Machine-learning estimates, not calculations

Crystal & Theory & Remark & Work of separation [J/m²] \\
\hline
Ce(001) on LaScO3(100) (orthorhombic perovskite structure) & estimated r2SCAN+rVV10 & this method failed a lab check: a work of adhesion's change between two substrates & 1.7 \\
Zn(0001)/WB(001) interface & estimated r2SCAN+rVV10 & - & 2.4 \\
Zn(0001)/PtO2(100) interface & estimated r2SCAN+rVV10 & this method failed a lab check: work of separation & 2.9 \\
Co2FeAl(111)/Zr(0001) interface & estimated r2SCAN+rVV10 & - & 4.7 \\
Nb5Si3(101)/KAgO(110) interface & estimated r2SCAN+rVV10 & this method failed a lab check: work of separation & 1.9 \\
Ti2GaC(0001)/Hf5Al3N(10-10) interface & estimated r2SCAN+rVV10 & - & 3.9 \\
P63/mmc AgCoO2(0001) on R-3m KErTe2(11-20) & estimated r2SCAN+rVV10 & - & 1.6 \\
WSi2(110)/CuSbS2(001) interface & estimated r2SCAN+rVV10 & this method failed a lab check: work of separation & 1.4 \\
BaS(100)/AgLaOS(001) interface & estimated r2SCAN+rVV10 & - & 1.1 \\
Fe(110)/ZrSi(111) (FeB structure) stack & estimated r2SCAN+rVV10 & this method has passed no lab check, and failed one on pairs that react & 3.7 \\
ScPt3(111)/YCo5(0001) interface & estimated r2SCAN+rVV10 & - & 4 \\
fcc Co(100)/NdHg(110) interface & estimated r2SCAN+rVV10 & - & 2.9 \\
Fm-3m Ni(110) on Pnma Ni2Si(100) & estimated r2SCAN+rVV10 & - & 4.7 \\
Pd2Si(0001)/Zr3Te(101) interface & estimated r2SCAN+rVV10 & - & 3.1 \\
ScNi2(111)/ThN(111) interface & estimated r2SCAN+rVV10 & - & 3.8 \\
Co(0001)/Ti2N(101) (anti-rutile structure) stack & estimated r2SCAN+rVV10 & this method has passed no lab check, and failed one on pairs that react & 3.3 \\
P63/mmc Os(0001) on P63/m LaBr3(10-10) & estimated r2SCAN+rVV10 & this method failed a lab check: work of separation & 0.5 \\
hexagonal CdS(0001)B/La2O2S(0001) interface & estimated r2SCAN+rVV10 & - & 0.8 \\
AgCd2GaS4(100)/Ag2GeS3(110) interface & estimated r2SCAN+rVV10 & - & 1 \\
AlB2(0001)/MgPd(111) interface & estimated r2SCAN+rVV10 & - & 3 \\
P63/mmc Ta2GaC(0001) on R3m ZrCl2(0001) & estimated r2SCAN+rVV10 & this method failed a lab check: work of separation & 0.4 \\
P63/mmc Ti2InN(0001) on Fm-3m CaTe(100) & estimated r2SCAN+rVV10 & this method failed a lab check: work of separation & 1.4 \\
AlB2-type YSi2(10-10)/Ca(111) interface & estimated r2SCAN+rVV10 & - & 1.8 \\
Nb3Te(100)/Th(100) interface & estimated r2SCAN+rVV10 & - & 3.1 \\